Estimates for ideal, clean interfaces

At the ML-predicted r²SCAN+rVV10 level, tetragonal PaAs2(001) on orthorhombic LaAsTe(001) (remark: this method failed a lab check: work of separation) shows a work of separation of 1.03 J/m².
According to ML-predicted r²SCAN+rVV10, orthorhombic BaAg2(112) on orthorhombic FeAl3Si2(001) has a work of separation of 2.29 J/m².
According to ML-predicted r²SCAN+rVV10, tetragonal YSi2(001) on fluorite-type NiSi2(110) has a work of separation of 1.58 J/m².
At the ML-predicted r²SCAN+rVV10 level, monoclinic ZrTe3(001) on TiSi2(111) [Fddd] shows a work of separation of 0.63 J/m².